Estimates, from a fitted model

For each compound: ML-estimated band gap [electron volts]; ML-estimated Debye temperature [K]; ML-estimated Young's modulus [GPa]
Sr3Ho4Zn5Se10S4: 2.32 240 72
CaCl3: 4.53 200 21.3
Ga0.94Ag0.06P: 1.81 400 117
Sr2Al3BO8: 6.59 500 117
Mg0.95Cd0.05SnP2: 1.91 340 74
Mn0.8Ge0.2O2: 1.46 690 278
Sr1.4Ba0.6ZnO2Cl2: 3.91 310 80
Eu3VSe7: 0.76 200 60
AgGa0.44Al0.56Te2 (I-42d, #122): 1.72 180 47.4
Ba2VO3(PO4): 3.44 320 73
P3.2As0.8O9: 5.66 400 60
Ni0.2Mg0.8Ga2O4: 4.65 610 232
KIn3Se5: 2.09 160 28.5
Mg2GaAgTe4: 1.90 190 39.7
AlHSF10: 9.86 270 23.2
Sn0.7Ge0.3Se: 0.92 190 41.8
Ca2NiH6O6: 4.36 480 79
CdInBiO4: 2.65 300 107
Tl2SiO3: 3.24 200 40.7
Nd4MgGeS3N4: 2.38 340 135
Mn0.99Ni1.01P2S6: 1.73 240 47.5
NaVCuO4: 2.00 430 91
Cu1.86Sb0.14O (Pn-3m, #224): 2.37 190 31.3
Gd0.9604Y0.0196Ho0.01Pr0.01AlO3: 7.09 600 292
Ga0.18PAl0.82 (F-43m, #216): 2.46 500 125
Zn0.08Cd0.92Se: 1.77 190 44.7
YHfAgS4: 1.90 240 65
LaSe0.3S1.7: 2.04 290 90
Cs2LaAgCl6: 5.08 160 24.5
Cs3Cr2P3S12: 1.68 190 26.1
CP3H2Cl13: 4.34 160 10.7
La0.05Y0.95CuOTe: 2.15 250 82